Neural-network predictions for known or invented materials.

## rhombohedral Ag4BaI6 [R-3c]
ML-r²SCAN+rVV10 results
theoretical density: 5.87 g cm⁻³